According to ML-DFT-r2SCAN, Ag$_2$PtBa (R3m, rhombohedral) has an elastic constant (C13) of 26 GPa.